Estimates from a network trained on simulations for materials that may not exist:

When Mg3Zr3TiZnO12 (P31m) is calculated with ML-HSE06 (remark: without LO-TO splitting), the ω$_{max}$(Γ) is 759 1/cm.
We ran ML-r2SCAN+rVV10 on the TiSe$_{2}$(0001)/K$_{3}$Sb(0001) interface (remark: this method failed a lab check) and found that its ideal work of separation is 0.70 J m⁻².
When the (110) surface of Pt3Ag (Pm-3n) is calculated with ML-r2SCAN, the vacuum work function is 5.08 eV.
When a Cu(111) contact on NaTmS$_{2}$(10$\bar{1}$4) is calculated with ML-r2SCAN+rVV10 with HSE06 band edges (remark: this method failed a lab check; 4f levels left out), the n-type barrier height is 0.78 eV.
We ran ML-r2SCAN on the (101) surface plane of Ba$_{13}$GeO$_{14}$ (P2$_{1}$/m, no. 11) (from the bulk band edges) and found that its VBM depth below vacuum is 2.35 eV.
When TaCeO$_{4}$ (C2/c, no. 15) (300 K) is calculated with ML-r2SCAN+U, the lattice thermal conductivity without isotope scattering is 3.6 W/m-K.
When a VB$_{2}$(10$\bar{1}$2) contact on Si$_{2}$N$_{2}$O(010) is calculated with ML-r2SCAN+rVV10 with HSE06 band edges (remark: this method failed a lab check), the n-type barrier height is 3.83 eV.
When TiCrNaO$_{4}$ (P2$_{1}$/c, no. 14) is calculated with ML-r2SCAN, the effective hole mass is 7.6 m₀.
When amorphous Si75Mg18Y7 oxynitride with 40% N is calculated with ML-r2SCAN+rVV10 (remark: a learned potential made the glass), the density is 2.99 g/cm^3.
We ran ML-r2SCAN on a-Hf$_{0.53}$Si$_{0.1}$S$_{0.37}$ (remark: a learned potential made the glass) and found that its ε(0) is 17.8.
We ran ML-r2SCAN on CrNiPd2 (P4/mmm) and found that its predicted electronic band gap is 0.00 eV.
We ran ML-r2SCAN on the (010) surface plane of CdCu$_{2}$SiP$_{4}$ (Pc, no. 7) and found that its VBM depth below vacuum is 4.90 eV.